Estimates for ideal, clean interfaces

## tetragonal Hf2Si(101) grown on cubic LuRh2(100)
estimated r2SCAN+rVV10 results
work of separation: 4.28 J/m²

## P6/mmm TaB2(10-11) on Pm-3m Sc3InN(100)
estimated r2SCAN+rVV10 results
work of separation: 3.14 J/m²

## hexagonal MnAs(10-10) grown on hexagonal Ta2GaC(0001)
estimated r2SCAN+rVV10 results
work of separation: 3.21 J/m²

## trigonal Ti3O(10-10) grown on trigonal IrGe4(0001)
estimated r2SCAN+rVV10 results
work of separation: 3.45 J/m²

## body-centered tetragonal In(101) grown on aragonite-type NdBO3(011)
estimated r2SCAN+rVV10 results
remark: this method failed a lab check: work of separation
work of separation: 0.61 J/m²

## tetragonal TiAl3(101) grown on tetragonal Na2HgO2(110)
estimated r2SCAN+rVV10 results
remark: this method failed a lab check: work of separation
work of separation: 3.22 J/m²

## PbFCl-type CaHBr(001) grown on orthorhombic Li2PdO2(001)
estimated r2SCAN+rVV10 results
work of separation: 0.27 J/m²

## hexagonal Co(0001) grown on rosiaite-type PbSb2O6(11-20)
estimated r2SCAN+rVV10 results
remark: this method failed a lab check: work of separation
work of separation: 2.31 J/m²

## Pbcn FeAl3Si2(001) on Cmcm CrB(010)
estimated r2SCAN+rVV10 results
work of separation: 5.06 J/m²

## cubic LaTe(100) grown on cubic TbNiSb(100)
estimated r2SCAN+rVV10 results
remark: this method failed a lab check: work of separation
work of separation: 1.64 J/m²

## hexagonal NiSb(10-11) grown on rock-salt ThSe(100)
estimated r2SCAN+rVV10 results
work of separation: 2.04 J/m²

## hexagonal Pm(0001) grown on hexagonal Mo2GaC(10-10)
estimated r2SCAN+rVV10 results
work of separation: 2.82 J/m²